Estimated by a model fitted to DFT

| formula | theory | remark | work of separation [J/m²] |
|---|---|---|---|
| Ca4Bi2O (001) [I4/mmm] deposited on AgScSe2 (10-10) [P-3m1] | ML-estimated r2SCAN+rVV10 | - | 0.54 |
| Cu (100) [Fm-3m] deposited on Pt (111) [Fm-3m] | ML-estimated r2SCAN+rVV10 | - | 4.3 |
| Cmcm YSi(010) on R3m InGaZnO4(11-20) | ML-estimated r2SCAN+rVV10 | this method failed a lab check: work of separation | 2.66 |
| W (110) [Im-3m] deposited on LaCuOSe (102) [P4/nmm] | ML-estimated r2SCAN+rVV10 | this method failed a lab check: work of separation | 1.67 |
| ErNiSb (110) [F-43m] deposited on K3AuO (110) [Pm-3m] | ML-estimated r2SCAN+rVV10 | - | 0.82 |
| P63/mmc Ru(0001) on C2/c Al2Ge2O7(100) | ML-estimated r2SCAN+rVV10 | this method failed a lab check: work of separation | 1.26 |
| Cmcm NiB(111) on I4/mmm K2MgH4(001) | ML-estimated r2SCAN+rVV10 | this method failed a lab check: work of separation | 0.67 |
| P63/mmc TaS2(0001) on Pm-3m YPd3(110) | ML-estimated r2SCAN+rVV10 | - | 2 |
| Pmn21 TaIrTe4(001) on Fm-3m PaN(100) | ML-estimated r2SCAN+rVV10 | - | 1.28 |
| TaP (001) [I4_1md] deposited on NiS (10-11) [R3m] | ML-estimated r2SCAN+rVV10 | - | 3.34 |
| Tm (10-11) [P6_3/mmc] deposited on TiO2 (110) [P4_2/mnm] | ML-estimated r2SCAN+rVV10 | this method failed a lab check: work of separation | 3.61 |
| SrMg (100) [Pm-3m] deposited on Mo5Si3 (101) [I4/mcm] | ML-estimated r2SCAN+rVV10 | - | 2.39 |
| Au (111) [Fm-3m] deposited on BaCl2 (001) [Pnma] | ML-estimated r2SCAN+rVV10 | this method failed a lab check: work of separation | 0.5 |
| Y4C5 (010) [Pbam] deposited on Al2TiO5 (010) [Cmcm] | ML-estimated r2SCAN+rVV10 | this method failed a lab check: work of separation | 1.73 |
| Pnma Ru2Si(100) on P6422 TaSi2(0001) | ML-estimated r2SCAN+rVV10 | - | 5.34 |
| P4/nmm Ba2OTe(001) on R-3m RbTmO2(0001) | ML-estimated r2SCAN+rVV10 | - | 0.27 |